| compound | symmetry | case | method | remark | result |
|---|---|---|---|---|---|
| orthorhombic PtO$_2$(110)/cubic CuI(100) interface | - | - | ML-r2SCAN+rVV10 with HSE06 band edges | - | valence offset (film less substrate) -0.56 eV |
| non-crystalline Ge$_{42}$As$_{14}$S$_{44}$ | - | - | ML-DFT-HSE06 | a learned potential made the glass | predicted gap without tail states 1.99 eV |
| non-crystalline 37.1ZrO$_2$–33TiO$_2$–26.8TeO$_2$–3.1Ta$_2$O$_5$ (mol%) | - | - | ML-r2SCAN+rVV10 | a learned potential made the glass | Young's modulus 91 GPa |
| Ga$_{0.5625}$In$_{0.4375}$As/AlP$_{0.3125}$As$_{0.6875}$ heterojunction (substrate: InP(110)) | - | - | ML-HSE06 + SOC | this method failed a lab check | hole barrier from the first layer into the second 0.48 eV |
| monoclinic TbLaRb$_2$S$_4$ | P2/m, monoclinic | - | ML-r2SCAN+rVV10 | - | energy of formation -2.19 eV/atom |
| non-crystalline Si$_{0.65}$Lu$_{0.18}$La$_{0.17}$O$_{0.73}$N$_{0.73}$ | - | - | ML-r2SCAN+rVV10 | a learned potential made the glass | density 4.79 g/cm³ |
| monoclinic GaSr$_2$SiP | P2$_1$/m, monoclinic | iron on the silicon site (Fe$_{\mathrm{Si}}$) | ML-DFT-HSE06 | further charges may be stable | transition level above valence band (0/-1) 0.32 eV |
| triclinic HgSn$_6$Al$_6$Be$_3$N$_{15}$ | P1, triclinic | - | ML-r2SCAN+rVV10 | - | energy of formation -0.76 eV/atom |